Be4O3Se (Pmn2_1) was studied in ML-HSE, where its predicted E_gap equals 5.90 eV. Within ML-r2SCAN+rVV10 with HSE06 band edges, the hexagonal Sr(0001)/rhombohedral In6WO12(12-3-1) interface (remark: this method failed a lab check) is found to have an n-type SBH of -0.27 eV. Within ML-r2SCAN+rVV10 with HSE06 band edges, P63/mmc Ti3Al(10-10) on Pmc21 ScAlN2(010) [wurtzite (10-10)], fit 4 (remark: this method failed a lab check) is found to have an n-type SBH of 1.56 eV. Within ML-GGA-PBEsol, Ca7B2As2PtRh2 (P-62m) is found to have an enthalpy of formation of -0.70 eV/atom.